Values estimated by a neural network for materials that may not exist

Ti3MoIn2 [P-3m1]; ML-r²SCAN, quasi-harmonic to first order; direction-averaged linear expansion coefficient αL(300 K) computed with the r2SCAN functional: 9.0 ppm/K
ScSbO₄ [I4̄m2]; ML-r²SCAN, quasi-harmonic to first order; direction-averaged linear expansion coefficient αL(300 K) computed with the r2SCAN functional: 2.5 ppm/K
lanthanum orthoniobate [C2/c]; ML-r²SCAN, quasi-harmonic to first order; direction-averaged linear expansion coefficient αL(300 K) computed with the r2SCAN functional: 11.8 ppm/K
Sc2Al7Ga7Sb16 [C2/m]; ML-r²SCAN+rVV10; orientation-averaged linear expansion coefficient α(300 K): 5.8 ppm/K
WTi₂LuN [I4/mcm]; ML-r²SCAN, quasi-harmonic to first order; direction-averaged linear expansion coefficient αL(300 K) computed with the r2SCAN functional: 6.3 ppm/K
Fe₃HfGe₂ [C2/m]; ML-r²SCAN, quasi-harmonic to first order; direction-averaged linear expansion coefficient αL(300 K) computed with the r2SCAN functional: 10.3 ppm/K
Hf₂GeO₂ [I4/mmm]; ML-DFT-r2SCAN; orientation-averaged linear expansion coefficient α(300 K): 8.9 ppm/K
WY₂N₄ [Pnma]; ML-r²SCAN, quasi-harmonic to first order; direction-averaged linear expansion coefficient αL(300 K) computed with the r2SCAN functional: 5.6 ppm/K
BiSr₃O₅ [P1]; ML-DFT-r2SCAN; orientation-averaged linear expansion coefficient α(300 K): 10.8 ppm/K
Ni₃FeP₂ [Cmce]; ML-DFT-r2SCAN; orientation-averaged linear expansion coefficient α(300 K): 12.0 ppm/K
Nb₄Be₂Ti₂Ge [P1̄]; ML-DFT-r2SCAN; orientation-averaged linear expansion coefficient α(300 K): 7.3 ppm/K
InAl3P4 [P4/nmm]; ML-DFT-r2SCAN; orientation-averaged linear expansion coefficient α(300 K): 4.1 ppm/K